These calculated values have been blurred a little, so none is exact

Compound & Space group & System & Theory & Remark & Result \\
\hline
diamond cubic Si & Fd-3m & O interstitial beside substitutional B on the Si sublattice & approximate HSE06 & - & fixed-charge binding energy (q = -1) -0.18 eV \\
monoclinic ZrO2 & - & nearest-neighbour pair of the N_O substitutional defect and Hf occupying one Zr site & approximate HSE06 & - & complex binding energy for total charge +2 0.36 eV \\
HfZrO4 & Pc & complex of Al occupying one Zr site and Al at a site normally held by Zr at nearest-neighbour separation, an ordered alloy & approximate HSE06 & the host may rearrange around Al_Zr–Al_Zr(0) & energy gain upon Al_Zr(0) + Al_Zr(0) → Al_Zr–Al_Zr(0) 1.28 eV \\
baddeleyite-type HfO2 & - & Al on Hf's site next to Sr on Hf's site & approximate HSE06 & - & energy lowering upon pairing, Al_Hf(-1) + Sr_Hf(-2) → Al_Hf–Sr_Hf(-3) 0.17 eV \\
bulk hexagonal BN & - & N on the B sublattice as a nearest neighbour of the N_B substitutional defect & approximate HSE06 & the host may rearrange around N_B–N_B(-1); the host may rearrange around N_B(-1) & binding energy associated with N_B(-1) + N_B(0) → N_B–N_B(-1) 1.01 eV \\
zinc-blende AlAs & - & complex of O substituting for As and O at an As site & approximate HSE06 & the host may rearrange around O_As–O_As(0) & binding energy for all-neutral constituents 2.05 eV \\
α-Al2O3 & - & nearest-neighbour configuration of Ge at a site normally held by Al and an interstitial O atom & approximate HSE06 & - & binding energy (positive if they attract) (Ge_Al(+1) + O_i(+1) → Ge_Al–O_i(+2)) -0.81 eV \\
4H-SiC & - & 1NN complex of an extra C atom between lattice sites with the Ge_Si substitutional defect & approximate HSE06 & - & Fermi-level-dependent binding energy at the valence band's top -0.24 eV \\
β-Ga2O3 & - & nearest-neighbor pair of an O_i interstitial and a Zr_Ga substitution & approximate HSE06 & - & energy lowering upon pairing, Zr_Ga(+1) + O_i(+1) → Zr_Ga–O_i(+2) -0.28 eV \\
hexagonal GaN & - & P substituting for N with Si at a site normally held by Ga as its nearest neighbour & approximate HSE06 & - & binding energy (positive if they attract) (between neutral defects) -0.24 eV \\
InGaZnO4 & P2/m & Mg on Zn's site next to a vacancy of O, an ordered alloy & approximate HSE06 & - & binding energy (positive if they attract) (Mg_Zn(0) + v_O(0) → Mg_Zn–v_O(0)) -0.79 eV \\
β-Si3N4 & P63/m & nearest-neighbor pair of silicon at a nitrogen site and carbon in place of one nitrogen atom & approximate HSE06 & the host may rearrange around C_N–Si_N(+4); C_N–Si_N(+4) may not be converged & binding energy (positive if they attract) (C_N(+1) + Si_N(+2) + h⁺ → C_N–Si_N(+4)) 0.71 eV \\